Rough figures, taken from calculations and perturbed at random

According to approximate HSE06, a complex of S replacing an O atom and Sc on the Hf site in monoclinic HfO2 (remark: the host may rearrange around S_O–Sc_Hf(+7); S_O–Sc_Hf(+7) may not be converged; S_O(+8) may not be converged; a level of S_O–Sc_Hf may be missing) has a binding energy (positive if they attract) (S_O(+8) + Sc_Hf(-1) → S_O–Sc_Hf(+7)) of 2.3 eV.